| Crystal | Space group | Method | Bulk modulus [GPa] |
|---|---|---|---|
| Hf2NaO3 | C2/m | ML-r2SCAN meta-GGA | 147 |